compound, space group, theory, remark, result
GaMg2NaTe4, "C2/m, monoclinic", ML-r²SCAN+rVV10, -, estimated band gap volume deformation potential 0.76 eV
LaZnAl3, I4mm, ML-r2SCAN, -, R(450 nm) 59.5 %
DyO3Rh, "P6_3cm, hexagonal", ML-r²SCAN+U, 4f levels left out, estimated band gap volume deformation potential -1.50 eV
GaAgVF6, P312, ML-r²SCAN+U, -, average phonon wavenumber 268 cm⁻¹